Estimated by a model fitted to DFT

{"compound": "zinc-blende gallium antimonide", "system": "migration of the Sn_Ga–V_Ga pair, charge state 0", "method": "ML-estimated HSE", "migration barrier [eV]": 1.76}
{"compound": "4H-SiC", "space_group": "P63mc", "system": "C on Si's site next to interstitial Co", "method": "ML-HSE", "association energy (energy released on pairing) for Fermi energy at the valence band edge [eV]": 1.4}
{"compound": "InGaZnO4", "space_group": "P2/m", "system": "Mn on In's site next to interstitial F, an ordered alloy", "method": "ML-HSE", "remark": "shallow levels aren't counted", "E(0/+) - E_VBM [eV]": 0.91}
{"compound": "beta-gallium oxide", "space_group": "C2/m", "system": "(Fe_Ga + Cd_Ga) complex", "method": "ML-HSE", "association energy (energy released on pairing) for Fermi level at the host's own trapped hole's level [eV]": 0.08}
{"compound": "baddeleyite (zirconia)", "system": "(Oᵢ + Sr_Zr) complex", "method": "ML-estimated HSE", "remark": "shallow levels aren't counted", "E(0/+) - E_VBM [eV]": 0.82}
{"compound": "argutite (germanium dioxide)", "system": "(Nb_Ge + Li_Ge) complex", "method": "ML-estimated HSE", "remark": "shallow levels aren't counted", "E(+/2+) - E_VBM [eV]": 0.08}
{"compound": "HfO2", "space_group": "Pca21", "system": "B migration by the interstitial mechanism, polar orthorhombic, charge -3", "method": "surrogate HSE", "migration barrier [eV]": 1.48}
{"compound": "h-boron nitride", "space_group": "P6₃/mmc", "system": "(Ti_B + Fe_B) complex", "method": "ML-predicted HSE", "remark": "shallow levels aren't counted", "E(2-/-) - E_VBM [eV]": 5.3}